Formula  Method  Remark  Result
cubic PbTiO3(100)/orthorhombic LaOS(201) stack  ML-r2SCAN+rVV10 with HSE06 band edges  -  valence band offset Ev(PbTiO3) − Ev(LaOS) -1.7 eV
trigonal AlPO4(10-10)/monoclinic HfZrO4(001) [ferroelectric hafnia (100)] stack  ML-r2SCAN+rVV10 with HSE06 band edges  -  valence band offset Ev(AlPO4) − Ev(HfZrO4) -2.4 eV
rock-salt KI(100)/cubic Xe(100) stack  ML-r2SCAN+rVV10 with HSE06 band edges  -  valence band offset Ev(KI) − Ev(Xe) 2.1 eV
perovskite PrScO3(100)/orthorhombic PbZrO3(100) stack, lattice match 3  ML-r2SCAN+rVV10 with HSE06 band edges  4f levels left out  valence band offset Ev(PrScO3) − Ev(PbZrO3) -1.6 eV